Approximate values from a learned model (not simulated directly)

Compound  Symmetry  System  Method  Remark  Transition level ε(0/−) measured from the VBM [eV]
GeSi7  P-43m  Al on Ge's site  ML-HSE06  further charges may be stable  0.03
yttrium(III) selenide  C2/m  magnesium dopant on an yttrium site  ML-HSE06  further charges may be stable  0.13
AgGdGe2O6  C2/c  gadolinium antisite on the germanium site  ML-DD-RSH-CAM  further charges may be stable  2.16
AlCdSSb  R3m  zinc dopant on an aluminum site  ML-HSE06  further charges may be stable  0.02
Bi2HgO4  P-1  lithium dopant on a mercury site  ML-HSE06  further charges may be stable  0.53
Ag4KO5V  P-1  vanadium antisite on the silver site  ML-HSE06  further charges may be stable  2.08
γ-calcium orthogermanate  -  boron dopant on a germanium site  ML-r2SCAN with HSE06 band edges  further charges may be stable  2.20
CdGa4Sb4Se  R3m  lithium dopant on a cadmium site  ML-DD-RSH-CAM  further charges may be stable  0.00